Rough figures, taken from calculations and perturbed at random.

Within approximate DFT-HSE06, the solute partitioning energy from germanium into GaAs for an interstitial Na atom at the GaAs-on-Ge(001) interface (1.55 × 10¹⁴ atoms per square centimeter) comes to about 0.10 eV.
Note on Al substituting for Ga or In at the In0.25Ga0.75As/GaAs(001) interface (1.56 × 10¹⁴ atoms per square centimeter): partition energy E_part (in In0.25Ga0.75As − in GaAs) with approximate DFT-r2SCAN is 0.01 eV.
With exchange and correlation described by approximate DFT-HSE06, the partition energy E_part (in AlAs − in GaAs) for the copper interstitial at the interface between AlAs and the GaAs(001) substrate (1.56 × 10¹⁴ atoms per square centimeter) is -0.03 eV.
Using approximate DFT-HSE06, we find that the partition energy E_part (in Al0.25Ga0.75As − in GaAs) for Si in place of Al or Ga at the interface of Al0.25Ga0.75As on GaAs(001) (1.56×10¹⁴ per cm²) is about 0.1 eV.
The approximate DFT-HSE06 prediction for the partition energy E_part (in Al0.25Ga0.75As − in GaAs) of Mg substituting for Al or Ga at the Al0.25Ga0.75As/GaAs(001) interface (1.56 × 10¹⁴ atoms per square centimeter) is about -0.05 eV.
For the partition energy E_part (in Al0.25Ga0.75N − in GaN) of Al0.25Ga0.75N on (0001) GaN with Te substitution for N at the interface (2.85 × 10¹⁴ atoms per square centimeter), approximate DFT-HSE06 yields about 0.08 eV.
Density functional theory with approximate DFT-r2SCAN puts the partition energy E_part (in In0.5Al0.5As − in InP) for Fe substituting for Al or In at the In0.5Al0.5As/InP(001) interface (1.43 × 10¹⁴ atoms per square centimeter) at 0.2 eV.
We report the approximate DFT-HSE06 energy of transfer from bulk Si0.75Ge0.25 to bulk silicon for Zn in place of Ge or Si at the interface of Si on Si0.75Ge0.25(001) (1.66×10¹⁴ per cm²) (remark: the alloy is an ordered stand-in) as about 0.25 eV.
In this work, the partition energy E_part (in Al0.5Ga0.5As − in GaAs) for Mg substituting for Al or Ga at the Al0.5Ga0.5As/GaAs(001) interface (1.56 × 10¹⁴ atoms per square centimeter) at the approximate DFT-HSE06 level is about 0.04 eV.
For an interstitial Na atom at the Si0.75Ge0.25-on-Si(110) interface (1.19 × 10¹⁴ atoms per square centimeter) (remark: the alloy is an ordered stand-in), the solute partitioning energy from silicon into Si0.75Ge0.25 expected from approximate DFT-r2SCAN is -0.1 eV.
The predicted partition energy E_part (in In0.5Al0.5As − in InP) for Ge substituting for Al or In at the In0.5Al0.5As/InP(001) interface (1.43 × 10¹⁴ atoms per square centimeter), using approximate DFT-r2SCAN, is 0.0 eV.
For Al0.25Ga0.75N on (0001) GaN with Bi substitution for N at the interface (2.85 × 10¹⁴ atoms per square centimeter), the approximate DFT-r2SCAN partition energy E_part (in Al0.25Ga0.75N − in GaN) is 0.5 eV.
